Rb2Al2Co3Se8 (C2/m, no. 12) (at 300 K) was studied in ML-r²SCAN+rVV10, where its isotopically pure lattice thermal conductivity equals 1.08 W/(m K).
Li3Tl2InSe6 (P1, no. 1) was studied in ML-r²SCAN+rVV10, where its mean lattice thermal conductivity with one isotope of each element at 300 K by the Boltzmann equation in r2SCAN equals 1.72 W/(m K).